Please note that all values here are machine-learned estimates of the indicated method's results, not actual calculations or measurements. Some random noise has been added.

When the Mo interstitial where ScRu meets Si(111) (remark: an idealized interface) is treated with ML-predicted r2SCAN, the interface segregation energy is -3.0 eV.
Entry for the B_i defect at the interface of Si(001) with an overlayer of Rh2Ge (remark: an idealized interface): ML-predicted r2SCAN interfacial segregation energy (energy at the preferred interface site, taking the semiconductor interior as zero) = about -3.8 eV.
ML-predicted HSE06 | the nearest-neighbour pair of an interstitial F atom and Cu at a site normally held by Ge in Ge (Fd-3m) | binding energy (neutral pair relative to its separate neutral parts, positive if bound) | about 0.9 eV
Based on ML-predicted r2SCAN, the solute segregation energy (energy with the dopant at its preferred interface site less that with it in the semiconductor) for LaRu2 (relaxed from COD 1523459) on Ge(001) with an interstitial O atom at the interface (remark: an idealized interface) is estimated at -2.91 eV.
